crystal & space group & functional & E$_{coh}$ [eV/atom] \\
\hline
Ra$_{2}$Sr$_{2}$O$_{7}$ & P2/m & ML-r2SCAN+rVV10 & 4.69 \\
Ga$_{4}$AmC$_{3}$N & P$\bar{1}$ & ML-r²SCAN & 4.74 \\
PbTi3O7 & C2/c & ML-r2SCAN+rVV10 & 6.47 \\
BiNi$_{12}$Ti$_{3}$ & P4/mmm & ML-r²SCAN & 4.83 \\
La2Lu2Nb12Cu9O42 & Cm & ML-r²SCAN & 6.24 \\
PdScCa$_{2}$O & P4/mmm & ML-r²SCAN & 4.59 \\
GdAlB2O6 & C2/c & ML-r²SCAN & 6.83 \\
Mg2Cu5Zn & P4/mmm & ML-r²SCAN & 3.10 \\
Zr$_{3}$ScN$_{4}$ & Pm$\bar{3}$m & ML-r²SCAN & 7.07 \\
Si6Pd5Rh5 & P-6m2 & ML-r²SCAN & 5.42 \\
Sr$_{6}$La$_{9}$Al$_{15}$Ge$_{10}$Pd$_{5}$ & P$\bar{6}$2m & ML-r²SCAN & 4.32 \\
TiAl12VSi3 & Imm2 & ML-r²SCAN & 4.06 \\